Machine-learning estimates, not calculations

LiF(100) covered by YSF(10-10) by ML-estimated r2SCAN+rVV10 -> W_sep 0.23 J m-2
Mg(0001) covered by Pd2Si(0001) by ML-estimated r2SCAN+rVV10 -> W_sep 2.67 J m-2
V2AlC(0001) covered by LaMg3(110) by ML-estimated r2SCAN+rVV10 -> W_sep 2.99 J m-2
Pm-3m PaIr3(111) on P-62m Pd2Ge(11-21) by ML-estimated r2SCAN+rVV10 -> W_sep 3.42 J m-2
CaCN2(11-20) covered by Li(111) by ML-estimated r2SCAN+rVV10 (remark: this method failed a lab check: work of separation) -> W_sep 0.9 J m-2
SrTa2O6(001) covered by NiSi2(110) by ML-estimated r2SCAN+rVV10 (remark: this method failed a lab check: work of separation) -> W_sep 1.19 J m-2
HfW2(111) covered by HoTl(111) by ML-estimated r2SCAN+rVV10 -> W_sep 4 J m-2
F-43m CdTe(110) on P63/mmc TlInS2(0001) by ML-estimated r2SCAN+rVV10 -> W_sep 0.21 J m-2